Machine-learning estimates, not calculations

ML-predicted r2SCAN+rVV10 predicts that the Pt (001)/YB$_{6}$ (111) (calcium hexaboride structure) interface (remark: this method has passed no lab check, and failed one on pairs that react) has a work of separation W$_{sep}$ of 3.6 J/m^2.
ML-predicted r2SCAN+rVV10 gives the Hf$_{5}$Ge$_{3}$ (0001)/Yb (111) interface a work of separation W$_{sep}$ of 2.2 J/m^2.
ML-predicted r2SCAN+rVV10 predicts that Cmcm ZrSi2(021) on Fm-3m Pd(111) has a work of separation W$_{sep}$ of 4.3 J/m^2.
ML-predicted r2SCAN+rVV10 predicts that the Ti$_{3}$Se$_{4}$ (10-10)/CuInSe$_{2}$ (110) interface (remark: this method failed a lab check: work of separation) has a work of separation W$_{sep}$ of 1 J/m^2.
ML-predicted r2SCAN+rVV10 gives the ThRh$_{3}$ (100)/PtTe$_{2}$ (0001) interface a work of separation W$_{sep}$ of 2.5 J/m^2.
ML-predicted r2SCAN+rVV10 predicts that the CuRhO$_{2}$ (01-12)/CuScO$_{2}$ (10-10) interface has a work of separation W$_{sep}$ of 1.5 J/m^2.
ML-predicted r2SCAN+rVV10 gives the SrPd$_{5}$ (0001)/hexagonal MoS$_{2}$ (0001) interface (remark: this method failed a lab check: work of separation) a work of separation W$_{sep}$ of 1.6 J/m^2.
ML-predicted r2SCAN+rVV10 predicts that the In (110)/Ti (10-11) interface has a work of separation W$_{sep}$ of 2.7 J/m^2.
ML-predicted r2SCAN+rVV10 predicts that the Cd (0001)/VC (110) (rock salt structure) interface (remark: this method has passed no lab check, and failed one on pairs that react) has a work of separation W$_{sep}$ of 2.1 J/m^2.
ML-predicted r2SCAN+rVV10 predicts that the Nb$_{5}$Te$_{4}$ (110)/Nb$_{3}$Au (100) interface has a work of separation W$_{sep}$ of 1.9 J/m^2.
ML-predicted r2SCAN+rVV10 gives the Ca$_{2}$SiO$_{4}$ (110)/monoclinic BiVO$_{4}$ (11-1) interface a work of separation W$_{sep}$ of 1.3 J/m^2.
ML-predicted r2SCAN+rVV10 predicts that I4/mmm Hf3Te2(001) on Fm-3m Cu(100) has a work of separation W$_{sep}$ of 1.1 J/m^2.
ML-predicted r2SCAN+rVV10 predicts that the PtAl (100)/TaO$_{2}$ (100) interface has a work of separation W$_{sep}$ of 1.6 J/m^2.
ML-predicted r2SCAN+rVV10 predicts that the MgAs$_{4}$ (101)/SrTiO$_{3}$ (100) interface has a work of separation W$_{sep}$ of 0.9 J/m^2.
ML-predicted r2SCAN+rVV10 gives Cmcm SrSn(010) on I-42d SiO2(101) (remark: this method failed a lab check: work of separation) a work of separation W$_{sep}$ of 1.9 J/m^2.
ML-predicted r2SCAN+rVV10 predicts that the AlB2-type YSi$_{2}$ (10-10)/CuAl$_{2}$ (110) interface has a work of separation W$_{sep}$ of 1.8 J/m^2.